Surrogate-model predictions

| Crystal | Method | Remark | Work of separation [J/m²] |
|---|---|---|---|
| hexagonal LaCu2(10-10)/hexagonal Si3N4(10-10) | estimated r²SCAN+rVV10 | this method failed a lab check: work of separation | 2.79 |
| F-43m ZnS(100) on F-43m CuBr(100) | estimated r²SCAN+rVV10 | - | 1.49 |
| rhombohedral As(0001)/cubic K2PdCl6(111) | estimated r²SCAN+rVV10 | this method failed a lab check: work of separation | 0.35 |
| delafossite PtCoO2(01-12)/orthorhombic SrSn(001) | estimated r²SCAN+rVV10 | - | 1.61 |
| cubic RuS2(100)/tetragonal KN3(112) | estimated r²SCAN+rVV10 | - | 0.63 |
| hexagonal close-packed Lu(10-11)/hexagonal LaCu2(10-11) | estimated r²SCAN+rVV10 | - | 2.35 |
| cubic ZrN(100)/orthorhombic CrSBr(001) | estimated r²SCAN+rVV10 | this method failed a lab check: work of separation | 0.65 |
| tetragonal Pt2Si(100)/CsCl-type VTc(100) | estimated r²SCAN+rVV10 | - | 4.3 |
| orthorhombic CaAg(001)/cubic CsCl(110) | estimated r²SCAN+rVV10 | this method failed a lab check: work of separation | 0.61 |
| cubic CoSi2(111)/cubic LaRu2(100) | estimated r²SCAN+rVV10 | - | 3.75 |
| P42/mnm TiO2(100) on R-3m Bi4Te3(10-14) | estimated r²SCAN+rVV10 | - | 0.5 |
| cubic NiMnSb(110)/orthorhombic Sc2Te3(001) | estimated r²SCAN+rVV10 | this method failed a lab check: work of separation | 1.4 |
| rhombohedral MoB2(10-14)/tetragonal LaCuOS(001) | estimated r²SCAN+rVV10 | this method failed a lab check: work of separation | 1.78 |
| fcc Cu(111)/hexagonal ZrB2(10-11) | estimated r²SCAN+rVV10 | - | 3.34 |
| monoclinic Nb6C5(11-1)/orthorhombic CuTe(001) | estimated r²SCAN+rVV10 | - | 1.58 |
| cubic SrHg(110)/orthorhombic CsPbBr3(010) | estimated r²SCAN+rVV10 | this method failed a lab check: work of separation | 1.02 |
| tetragonal Hf3Ge2(111)/rhombohedral RbLuS2(10-11) | estimated r²SCAN+rVV10 | this method failed a lab check: work of separation | 1.08 |
| TiAl(101) on WC-ended W2C(110) (ζ-Fe2N structure) | estimated r²SCAN+rVV10 | this method has passed no lab check, and failed one on pairs that react | 4.12 |
| cementite-type Cr3C(001)/hexagonal ZnO(10-10) | estimated r²SCAN+rVV10 | this method failed a lab check: work of separation | 3.33 |
| hexagonal Ti(0001)/emplectite BiCuS2(001) | estimated r²SCAN+rVV10 | this method failed a lab check: work of separation | 3.59 |
| cubic LuMg(100)/K2NiF4-type Ba2ZrS4(001) | estimated r²SCAN+rVV10 | this method failed a lab check: work of separation | 1.26 |
| tetragonal Ni2B(211)/NaCl-type TbN(100) | estimated r²SCAN+rVV10 | this method failed a lab check: work of separation | 2.45 |
| P4/mmm MnPt(001) on I4/mmm Sr2TiO4(001) | estimated r²SCAN+rVV10 | this method failed a lab check: work of separation | 1.44 |
| Fm-3m VH2(110) on Fd-3m LiGa(111) | estimated r²SCAN+rVV10 | - | 1.47 |
| P63/mmc CuS(0001) on P-4m2 HgCdTe2(001) [zincblende (100)] | estimated r²SCAN+rVV10 | this method failed a lab check: work of separation | 0.52 |
| Fd-3m LaPt2(111) on P-31m PbSb2O6(11-20) | estimated r²SCAN+rVV10 | this method failed a lab check: work of separation | 3.59 |
| rhombohedral Bi(0001)/trigonal ZrTe2(0001) | estimated r²SCAN+rVV10 | - | 0.37 |
| monoclinic MoTe2(001)/orthorhombic Zr3AlN(001) | estimated r²SCAN+rVV10 | - | 1.48 |
| hexagonal WC(10-10)/hexagonal TaSi2(10-10) | estimated r²SCAN+rVV10 | - | 3.79 |
| orthorhombic NiGe(101)/tetragonal Ta2Ni(211) | estimated r²SCAN+rVV10 | - | 4.16 |
| P63/mmc BaAgSb(10-10) on Pm-3m KZnF3(100) | estimated r²SCAN+rVV10 | - | 0.8 |
| tetragonal AgGaSe2(101)/tetragonal MgF2(110) | estimated r²SCAN+rVV10 | - | 0.46 |